Estimates, from a fitted model

Columns: ML-estimated band gap energy [eV]; ML-estimated dielectric constant; ML-estimated energy of formation [eV/atom]
AlSiAgO4: 4.51 6.2 -2.6
KYSiSe0.1S3.9: 3.46 10 -1.7
Y(BO2)3: 7.15 9 -3.1
Y1.99Eu0.01O2Se: 3.67 13 -3.6
Rb3Sb2Br2.25H6.75: 3.25 6.7 -0.55
Sr0.8Ca0.2CoO2.5: 1.17 14 -2.2
Pr3Eu4Cd11As13: 0.64 23 -0.80
Ba3P3HO10: 7.09 7.8 -3.0
In3Ga2Bi6Te14Cl5: 0.71 40 -0.48
Pr3WO6Br0.3Cl2.7 (P63/m): 3.50 18 -3.1
MnTeBr: 1.73 11 -0.72
K3Ag6Hg2B3I22: 2.18 7.9 -0.51
K2TiAg2S4: 2.29 9 -1.1
GaSe0.3Te0.7: 1.59 11 -0.62
Ni12Si17(Bi4O29)2: 3.67 10 -2.2
Ho4NiC4N4O7: 3.33 11 -2.0
CsBiTe3O8: 3.18 23 -1.3
Cu6Ge6H12S24 (R-3): 2.46 7.4 -0.34
Rb2Ta15O32: 0.32 27 -2.9
V2Pb4WO12: 2.82 31 -1.9
Tl2Te0.3O2.7 (Ia-3): 2.20 20 -0.9
BaMgGeSe4: 2.48 10 -1.3
Cd0.15Zn0.85O (Fm-3m): 3.20 14 -1.7
Cu2HgF4 (I-42m): 2.50 7.9 -1.4
Ba2LuInTe5: 1.35 15 -1.4
BaCaGa4Se8: 2.80 12 -1.2
Bi0.11Sb1.89Te1.7Se1.3 (R-3m): 0.35 200 -0.18
Bi3In2Te7I: 0.63 65 -0.30
Ag2TiSO6: 2.94 15 -1.7
Ce2SnSe5 (Pbam): 0.85 24 -1.6
NdHSe2O8: 4.89 9 -1.6
Ta0.04Sb0.96SI: 1.83 53 -0.33